Surrogate-model predictions for possibly hypothetical materials.

crystal; space group; system; theory; remark; result
NbCo6BP2; Amm2; -; ML-PBEsol + spin-orbit coupling; -; intrinsic resistivity at 300 K 103 μΩ cm
La; P63/mmc; single tin impurity atom; ML-r²SCAN; -; dissolution energy from the elemental solute -1.78 eV
amorphous Ga19Se59S22; -; -; an ML model of a learned potential; -; specific mass 3.88 g cm⁻³
IO3RbU; P21/m; -; ML-HSEsol; -; estimated band-gap energy 2.57 eV
AuGaIn2O5; P-3m1; -; ML-r2SCANh; -; formation energy from the elements -1.57 eV per atom
AuIn2Sc; Cmcm; -; ML-r²SCAN; without LO-TO splitting; highest optical phonon frequency at Γ 195 cm^-1
HfTe2(0001) deposited on Mo2B(001); -; -; ML-r2SCAN+rVV10; this method failed a lab check; work of separation 1.67 J/m^2
HfLaO5Sb; P-1; -; ML-HSE06; -; estimated band-gap energy 3.83 eV
junction between In0.375Ga0.625As0.8125Sb0.1875 and InAsP (P content 68.75%), pseudomorphic on InP(001); -; -; ML-HSE06 + spin-orbit coupling; this method failed a lab check; band offset CBM(InAs0.3125P0.6875) − CBM(In0.375Ga0.625As0.8125Sb0.1875) 0.08 eV
amorphous Fe-B-Co (22 at.% B and 17 at.% Co, balance Fe); -; -; ML-r²SCAN; a learned potential made the glass; formation energy relative to the pure elements 0.01 eV per atom
film of Ir(111) on GaN(10−10) (wurtzite structure); -; -; ML-r2SCAN+rVV10 with HSE06 band edges; -; n-type Schottky barrier height 1.67 eV
amorphous SiScON (23 at.% Si, 16 at.% Sc, 43.3 at.% O and 17.7 at.% N); -; -; ML-HSE06; a learned potential made the glass; estimated Eg (with band tails) 4.28 eV
O3PaTl; Pm-3m; -; ML-r2SCAN+rVV10; -; bulk modulus K 150 GPa
Co4Ga3Ge; Im-3m; (100) surface; ML-RPBE; -; DFT-RPBE adsorption energy E_ads of H -0.25 eV
MgO6Pb2Pt; Cmmm; -; ML-r²SCAN; -; formation energy from the elements -1.26 eV per atom
amorphous Si0.8Zr0.2O1.9/1L MoTe2; -; -; ML-r2SCAN with hybrid band edges; "a learned potential made the glass; this method failed a lab check"; electron injection barrier 2.14 eV
MgI2; Pbcn; neutral Mg vacancy, Mg-rich; ML-r²SCAN; -; formation enthalpy 4.92 eV
TiN(001) on WO3(001) (monoclinic tungsten trioxide structure); -; -; ML-r2SCAN+rVV10; this method failed a lab check; work of separation 1.32 J/m^2
Ta2V3W3; Immm; -; ML-r²SCAN; -; plasma frequency ωp 6.04 eV
Hg6Cd11SnSe6O12; P1; (-121) surface; ML-r2SCAN+rVV10; -; surface energy σ 0.52 J/m^2
HfLa2N6Ti3; P-1; -; ML-r²SCAN; -; formation energy from the elements -1.75 eV per atom
Ca(111) on ZrSiO4(101) (zircon structure); -; -; ML-r2SCAN+rVV10 with HSE06 band edges; -; n-type Schottky barrier height 1.49 eV
CuNiPd (001) surface; I4mm; -; ML-r²SCAN; -; electron work function 4.76 eV
NaHg; Cmcm; -; ML-r²SCAN; -; bulk modulus K 21.1 GPa